ML-HSE predicts that Hf3Ag6S10 (space group I-42d) has an estimated band gap of 0.20 eV.
ML-r²SCAN+rVV10 gives Si37B35N28 glass (at.%, mass density 2.087 g cm⁻³) (remark: a learned potential made the glass) a Young's modulus of 124 GPa.
ML-r²SCAN predicts that the (010) surface of Lu2Cu(SO4)2(TeO3)2 (space group P-1) (from the bulk band edges) has an ionization potential of 6.93 eV.
ML-r²SCAN with hybrid band edges gives amorphous In2O3 on 4H-SiC (remark: a learned potential made the glass; this method failed a lab check) an electron barrier of -1.85 eV.
ML-r²SCAN+rVV10, over all directions gives Sr4Al3FeAs4O4 (space group Cmce) an electron effective mass of 6.6 m_e.
ML-r²SCAN gives a (101) slab of Co3O2(BO3) (space group Pbam) a surface energy of 1.32 J/m2.
ML-r²SCAN+rVV10 gives Mg3Nb2O8 (space group C2/m) (remark: without LO-TO splitting) a highest zone-center phonon of 851 cm-1.
ML-r²SCAN gives InNi6VH10 (space group Cmmm) an estimated band gap of 0.00 eV.
ML-r²SCAN+U gives Co2CuRuF10 (space group C2/c) (at 300 K) an isotopically pure lattice thermal conductivity of 2.60 W/(m K).
ML-r²SCAN predicts that CuInGe4S8 (space group P-42m) has an electronic permittivity by r2SCAN of 6.82.
ML-HSE06 + SOC predicts that the Si/In0.0625Ga0.9375As0.875Sb0.125 interface grown on Ge(001) (remark: this method failed a lab check) has an electron barrier from the first layer into the second of 0.60 eV.
ML-r²SCAN+rVV10 gives R-3m PtCoO2(0001) on Immm K2PtS2(001), fit 2 (remark: this method failed a lab check) a work of separation of 1.14 J/m².
ML-r²SCAN with HSE06 band edges gives the Pd3Pb/AlN(000-1) interface (remark: this method failed a lab check) an electron barrier of 3.78 eV.
ML-HSEsol predicts that La9Al5S21 (space group I41/amd) (remark: without LO-TO splitting) has a highest zone-center phonon of 523 cm-1.
ML-r²SCAN+rVV10 predicts that amorphous Sb45Sn40Ge15 oxide (remark: a learned potential made the glass) has a Young's modulus of 94 GPa.
ML-HSE predicts that C16H30N2O4 (space group C2) has an estimated band gap of 6.46 eV.
ML-r²SCAN+rVV10 predicts that C20H26N4NiO8 (space group P-1) has an electron effective mass of 8.0 m_e.
ML-r²SCAN predicts that P-doped Rh at 650 K has a free energy of segregation to grain boundaries of -1.47 eV.
ML-HSE gives an iodine dopant on an oxygen site in BaCO3 (space group Pnma) (remark: further charges may be stable) a transition level above valence band (+1/0) of 3.37 eV.
ML-r²SCAN with HSE06 band edges gives a fluorine dopant on an oxygen site in HfO2 (space group Pnma) (at the defect's most favorable μ limit) (remark: further charges may be stable) a formation energy with Fermi level in mid gap of -1.62 eV.
ML-r²SCAN+rVV10 predicts that amorphous Ge25Te64Se11 (remark: a learned potential made the glass) has a formation energy of 0.03 eV/atom.
ML-HSE06 + SOC predicts that In0.25Al0.75Sb/In0.6875Ga0.3125Sb on GaSb(001) (remark: this method failed a lab check) has an electron barrier from the first layer into the second of -0.65 eV.
ML-r²SCAN+rVV10 with HSE06 band edges predicts that Si on S's site in BaLaAuSeS2 (space group Cmcm) (in the growth that favours it most) (remark: further charges may be stable) has a formation energy with Fermi level in mid gap of 4.94 eV.
ML-HSE06 + SOC gives the In0.5Ga0.5As0.75Sb0.25/Al0.75In0.25As interface grown on Si0.6875Ge0.3125(001) (remark: this method failed a lab check) a hole barrier from the first layer into the second of 0.87 eV.
ML-HSE06 + SOC gives CdTe/CdSe0.3125Te0.6875 on CdTe(001) (remark: this method failed a lab check) an electron barrier from the first layer into the second of -0.28 eV.
ML-r²SCAN predicts that the (11-1) surface of Ca2V2O7 (space group C2/m) (from the bulk band edges) has an ionization potential of 7.69 eV.
ML-HSE gives RbH(100) surface (space group Fm-3m) (from the bulk band edges) an ionization potential of 4.17 eV.
ML-r²SCAN gives ZrNp2Bi2Pb2O14 (space group P4_2nm) a shear modulus of 43.3 GPa.
ML-HSE predicts that Mg2PbGe2O7(110) surface (space group P-42_1m) (from the bulk band edges) has an ionization potential of 7.43 eV.
ML-HSE predicts that a-MgSiSrTiON (23.1 at.% Mg, 13.2 at.% Si, 4.5 at.% Sr, 4.5 at.% Ti, 37.7 at.% O and 16.9 at.% N) (remark: a learned potential made the glass) has an estimated gap with tail states of 3.70 eV.
ML-r²SCAN with HSE06 band edges gives interstitial H in K2TeO3 (space group P-3) (remark: further charges may be stable) a transition level above valence band (+1/0) of 3.00 eV.
ML-r²SCAN predicts that InSb3O6(PO4)2 (space group C2/m) has an electronic permittivity by r2SCAN of 3.19.